# Machine-learning estimates

With ML-HSE06 with spin–orbit coupling, we obtain for an In$_x$Ga$_{1-x}$As (x = 0.6875)/In$_{0.125}$Al$_{0.5625}$Ga$_{0.3125}$As$_{0.375}$Sb$_{0.625}$ heterostructure (substrate: InAs(001)) (remark: this method failed a lab check) a ΔE$_c$ (In$_{0.125}$Al$_{0.5625}$Ga$_{0.3125}$As$_{0.375}$Sb$_{0.625}$ relative to In$_{0.6875}$Ga$_{0.3125}$As) of 1.07 eV.
Calculations on Li$_2$SiSeO$_2$ [P2$_1$/c, no. 14] with ML-r2SCAN meta-GGA yield an electron band mass of 0.50 m_0.
With ML-r2SCAN and r2SCAN+rVV10, we obtain for AgCa$_2$InSe$_4$ [Cm, no. 8] a static dielectric constant ε$_0$ of 12.7.
Calculations on Sc3RuC4 on AlN(10-10) with ML-r2SCAN meta-GGA yield an interfacial energy per unit area (γ$_{int}$) of 1.70 J m⁻².
Calculations on a cubic Nb$_3$Pt (111)/hexagonal manganese telluride (10$\bar{1}$2) Schottky contact with ML-r2SCAN+rVV10 with HSE06 band edges (remark: this method failed a lab check) yield an E$_c$ − E$_F$ at the interface of 0.64 eV.
With ML-r2SCAN meta-GGA, we obtain for the TiBeGa (11$\bar{2}$4) surface [P6$_3$/mmc, no. 194] a surface energy γ of 2.12 J m⁻².
Calculations on La$_8$Hf$_2$Sn$_2$C$_{19}$ [Cm, no. 8] with ML-r2SCAN meta-GGA yield a G of 43.3 GPa.
Calculations on hafnium disilicide on top of zinc selenide (001) with ML-r2SCAN meta-GGA yield an interfacial energy per unit area (γ$_{int}$) of -0.14 J m⁻².
Calculations on the Mg$_2$V$_2$Si$_2$Ag$_3$Ge$_3$ (110) surface [I4mm, no. 107] with an ML model of the study of adsorption in HSE06 (starting from r2SCAN's structures) yield a HSE06 adsorption energy of CO of -1.43 eV.
Calculations on MgSbAsO6 [P2] (at 300 K) with ML-r2SCAN meta-GGA yield a lattice thermal conductivity κ$_l$ in the absence of isotopic disorder of 14.3 W/(m·K).
With ML-RPBE, we obtain for the FeZn$_{13}$ (111) surface [C2/m, no. 12] an energy of hydrogen adsorption with the revised Perdew–Burke–Ernzerhof (RPBE) functional of -0.05 eV.
With ML-r2SCAN with HSE06 band edges, we obtain for interstitial H in Os2Si3 [Pbcn] (remark: further charges may be stable) a (0/+) CTL above the VBM of 1.48 eV.
Calculations on LaYCuSn$_2$ [I$\bar{4}$m2, no. 119] with ML-r2SCAN meta-GGA yield an ω$_p$ of 2.95 eV.
With ML-HSE06 with spin–orbit coupling, we obtain for an In$_x$Ga$_{1-x}$Sb (x = 0.0625)/Hg$_x$Mg$_{1-x}$Se (x = 0.4375) heterostructure (substrate: Zn$_{0.125}$Cd$_{0.875}$Se(001)) (remark: this method failed a lab check) a ΔE$_c$ (Hg$_{0.4375}$Mg$_{0.5625}$Se relative to In$_{0.0625}$Ga$_{0.9375}$Sb) of -0.57 eV.
With ML-r2SCAN meta-GGA, we obtain for Na$_2$La$_3$Ge [P3m1, no. 156] a predicted band gap E$_g$ of 0.00 eV.
Calculations on a rutile-type iridium oxide (100)/monoclinic Mg$_3$P$_2$O$_8$ (011) Schottky contact with ML-r2SCAN+rVV10 with HSE06 band edges (remark: this method failed a lab check) yield an E$_c$ − E$_F$ at the interface of 4.36 eV.
Calculations on cubic yttrium antimonide (100) covered by silica (100) (I$\bar{4}$2d) with ML-r2SCAN+rVV10 (remark: this method failed a lab check) yield an interfacial work of separation of 1.72 J m⁻².
With ML-r2SCAN+rVV10 with HSE06 band edges, we obtain for zirconia (101) (tetragonal zirconia structure) with a scandium trialuminide (111) overlayer an E$_c$ − E$_F$ at the interface of 1.29 eV.
With ML-r2SCAN+rVV10, we obtain for (HfO$_2$)$_{0.555}$(Al$_2$O$_3$)$_{0.156}$(SiO$_2$)$_{0.289}$ glass (remark: a learned potential made the glass) a formation energy E$_f$ of -3.39 eV atom⁻¹.
With ML-r2SCAN+rVV10 with HSE06 band edges, we obtain for a hexagonal LaGa$_2$ (0001)/orthorhombic Ag$_2$GeS$_3$ (100) Schottky contact (remark: this method failed a lab check) an E$_c$ − E$_F$ at the interface of 0.20 eV.
Calculations on InP/Al0.75Ga0.25As0.3125Sb0.6875 on InP(001) with ML-HSE06 with spin–orbit coupling (remark: this method failed a lab check) yield a ΔE$_c$ (Al$_{0.75}$Ga$_{0.25}$As$_{0.3125}$Sb$_{0.6875}$ relative to InP) of 0.67 eV.
With ML-r2SCAN meta-GGA, we obtain for dicobalt silicide on top of silicon (110), with S segregated at the interface an interfacial energy per unit area (γ$_{int}$) of 0.52 J m⁻².
With ML-r2SCAN with HSE06 band edges, we obtain for the C$_{As}$ defect in GaAs [F$\bar{4}$3m, no. 216] (remark: further charges may be stable) an acceptor ionization energy (−/0) of 0.02 eV.
Calculations on one aluminum and one barium atom with their lattice sites swapped in BaZnAlSi$_2$ [I$\bar{4}$m2, no. 119] (charge: 0) with ML-r2SCAN meta-GGA yield a defect formation energy E$_{form}$ of a closely spaced antisite pair of 3.08 eV.